formula & symmetry & functional & remark & slope of ln(magnetic moment) vs. ln(volume) \\
\hline
NdFe17Co7Si2B21 & R-3 & ML-DFT-r2SCAN & 4f moments left out & 1.99 \\
AlCr$_{3}$Cd$_{2}$ & No. 166 & ML-DFT-r2SCAN & - & 0.67 \\
ZnEu$_{2}$As$_{2}$ & No. 36 & ML-r2SCAN+rVV10 & - & 0.01 \\
Zn$_{8}$CuMg$_{3}$ & No. 160 & ML-DFT-r2SCAN & - & 1.04 \\
VCd5Au2 & I4/mmm & ML-DFT-r2SCAN & - & 0.73 \\
PdNi$_{7}$ & No. 225 & ML-DFT-r2SCAN & - & 0.78 \\
CrY(BO3)2 & P-1 & ML-r2SCAN+U & - & 0.15 \\
Pd$_{5}$V$_{3}$ & No. 65 & ML-DFT-r2SCAN & - & 1.95 \\
CuMn$_{4}$KGeF$_{13}$ & No. 15 & ML-r2SCAN+U & - & 0.01 \\
ScGeMn$_{4}$ & No. 216 & ML-DFT-r2SCAN & - & 1.32 \\
AgGd & No. 221 & ML-DFT-r2SCAN & - & -0.07 \\
SrCr$_{3}$S$_{8}$ & No. 166 & ML-DFT-r2SCAN & - & 0.46 \\
O$_{16}$H$_{12}$CoN$_{8}$ & No. 2 & ML-r2SCAN+rVV10 & - & -0.02 \\
Ca2CuSi3 & R-3m & ML-DFT-r2SCAN & - & 0.48 \\
ScIn4Fe3O12 & P1 & ML-r2SCAN+U+rVV10 & - & 0.10 \\
Hf2CoNi & Amm2 & ML-DFT-r2SCAN & - & 4.99 \\
CaFeSO$_{4}$F & No. 15 & ML-r2SCAN+U & - & 0.03 \\
Al$_{5}$MnHf & No. 99 & ML-DFT-r2SCAN & - & 2.02 \\
Rh$_{4}$Mn$_{3}$Al & No. 47 & ML-DFT-r2SCAN & - & 0.50 \\
AlCoBiO$_{6}$ & No. 149 & ML-r2SCAN+U & - & 1.32 \\
Co4MgGa3 & P4/mmm & ML-DFT-r2SCAN & - & 4.21 \\
MnTi4S8 & C2/m & ML-DFT-r2SCAN & - & 0.72 \\
Pt$_{2}$V$_{3}$Zr$_{3}$ & No. 155 & ML-DFT-r2SCAN & - & 5.04 \\
Ag$_{2}$Co$_{3}$P$_{4}$O$_{14}$ & No. 2 & ML-r2SCAN+U & - & 0.01 \\
Mn2Co(PO4)2 & P21/c & ML-r2SCAN+U & - & 0.07 \\
Zn14Cu7W12 & P63/mmc & ML-DFT-r2SCAN & - & 3.36 \\
TiMnSi & P-62m & ML-DFT-r2SCAN & - & 1.41 \\
AgMgIrF6 & P-31c & ML-DFT-r2SCAN & - & 0.07 \\
Pd$_{3}$Co$_{4}$ & No. 139 & ML-DFT-r2SCAN & - & 0.31 \\
SnAgGa$_{5}$CrSr$_{3}$ & No. 187 & ML-DFT-r2SCAN & - & 0.41 \\
NiCo$_{4}$Hf & No. 216 & ML-DFT-r2SCAN & - & 0.86 \\